# Predictions of a model fitted to DFT (not calculations)

ML-r2SCAN+rVV10 run on amorphous Zr71Ba18Ti11 oxide (remark: a learned potential made the glass) finished: Young's modulus = 105 GPa